Mo2SbF8 [C2/m] was studied in ML-r2SCAN meta-GGA, where its electron effective mass equals 1.77 m_e. non-crystalline Co44Zr23Nb18Fe15 was studied in ML-r2SCAN meta-GGA (remark: a learned potential made the glass), where its formation energy equals 0.01 eV/atom. Within ML-HSE06 on a learned potential's paths, Ho migration by the vacancy mechanism in Na2Ho2O5 [Ia-3] (charge: 3, path: the easiest) is found to have a migration barrier of 2.23 eV. Tl4GeS4 [Cc] was studied in ML-r²SCAN+rVV10, where its hole mass equals 1.49 m_e. Within ML-r²SCAN+rVV10, Ba3Zr3Al4Sb18Se6 [P-1] is found to have an electron effective mass of 0.46 m_e. Within ML-r2SCAN meta-GGA, Ti5Mo2Pd [Pbam] is found to have a plasma frequency of 2.99 eV. A neutral Bi vacancy in PaTl4BiSb2 [R-3m] (Bi-rich) was studied in ML-r2SCAN meta-GGA, where its formation energy equals 1.10 eV. Within ML-r²SCAN+rVV10, Ca2Al4SeS7 [Cm] is found to have a bulk modulus of 43.2 GPa. Within ML-r²SCAN with hybrid band edges, the a-Hf0.8Si0.2O1.2/4H-SiC interface (remark: a learned potential made the glass; this method failed a lab check) is found to have an electron barrier of 0.89 eV. La2O3-SiO2-B2O3 glass (31.9 mol% SiO2 and 7.6 mol% B2O3, balance La2O3) was studied in ML-r²SCAN+rVV10 (remark: a learned potential made the glass), where its Young's modulus equals 77 GPa. the Al0.3125Ga0.6875Sb/In0.75Al0.25As0.0625P0.9375 heterojunction on a (001) In0.625Al0.375As substrate was studied in ML-HSE06+SOC (remark: this method failed a lab check), where its hole barrier from the first layer into the second equals 1.09 eV. the β-Al0.25In0.5Ga1.25O3/β-Al0.75Ga1.25O3 heterojunction on a (010) β-Ga2O3 substrate was studied in an ML model of a dielectric-dependent hybrid+SOC (remark: this method failed a lab check), where its hole barrier from the first layer into the second equals 0.12 eV.